Estimates, from a fitted model

For each compound: ML-estimated lattice constant c [Å]; ML-estimated atomic volume Ω [Å³/atom]; ML-estimated rigidity modulus [gigapascals]
K2Si3PdO9 [P-3c1]: 9.8 13.93 37.0
Sr₅Y₈Co₄O₂₁ [I4/m, tetragonal]: 7.0 13.33 67
Mg2P0.72Ir5B1.8Bi0.2 [P4/mbm]: 3.29 13.01 100
Tl₂S₃ [R-3m, rhombohedral]: 11.4 25.7 9.7
Nd₂GeI₂ [R-3m, rhombohedral]: 24.1 35.4 14.8
Nb₂H₄CO [P-42₁m, tetragonal]: 6.5 8.50 59
LuSiRu [P4/nmm, tetragonal]: 5.1 17.23 62
Ti4.7155Nb0.1965Hg2.912Al0.176 [P63/mcm]: 7.1 18.23 49.8
Ho₂Ru₂S [P4/mbm, tetragonal]: 6.0 19.03 49.5
CsAlSe2 [I4/mcm]: 8.6 33.7 7.7
Cu₃(PbSe)₂ [R-3m, rhombohedral]: 19.8 20.8 18.2
Sr₂MnSi₂BrO₇ [P4bm, tetragonal]: 5.5 15.14 37.2
SrIr3 [R-3m]: 21.4 18.17 61
Cs₂TaCu₂S₄ [P4₂/mcm, tetragonal]: 12.7 25.7 16.6
Ni₀.₉₉Na₀.₀₁O [P6₃mc, hexagonal]: 7.1 9.15 86
Sr₂ZnCd₂Se₂O₂ [I4/mmm, tetragonal]: 22.1 19.62 33.4
InP2H6S0.05N0.95O6 [P63mc]: 10.0 10.63 13.8
Yb₂Ag₅.₉Ge₃.₁ [R-3c, rhombohedral]: 8.3 18.93 26.4
Sn67Si8.83Mo24.17 [I4/mmm]: 10.6 21.1 53
NaHI2 [I4/mcm]: 9.4 31.5 5.8
GaGeMo₂ [P6₃/mmc, hexagonal]: 8.4 15.35 85
Ba₅Ta₃.₆Nb₀.₄O₁₅ [P-3m1, trigonal]: 12.2 14.29 63
Zn₀.₃Ni₀.₇S [P6₃mc, hexagonal]: 7.3 16.15 35.1
K₃MgCo₂ [R-3c, rhombohedral]: 15.8 36.6 4.98